orthorhombic TiMnSi(203) surface (space group Pnma)
functional: ML-r2SCAN
work function: 4.16 eV

tetragonal SrAg2Sn2(114) surface (space group I4/mmm)
functional: ML-r2SCAN+rVV10
work function: 3.91 eV